Estimates, from a fitted model

ML-estimated volume per atom [Å³]
CdC₂Br₆: 29
Sc₂(SnS₃)₃ (I2₁3): 22
Na₂SbPO₆ (Pnma): 12.4
Cs2CdC4N4 (Fd-3m): 27
YbPrS₃: 23
Cs₆VP₃O: 35
H₈RhC₃BrN: 10.9
KNd₀.₂₅La₀.₇₅Te₂: 38
Li₃Zr₄Ag₂F₂₃ (P2₁/c): 13.6
Zr₀.₈Re₀.₂Cl₃ (P6₃/mcm): 27
Sr₂CoBrO₃: 16.3
C8HClI5N2: 22
BH11Tl2S2NO10: 11.1
NaPtF₆: 13.5
Rh0.25Pd0.75Al5: 16.3
K3Ag8S6: 22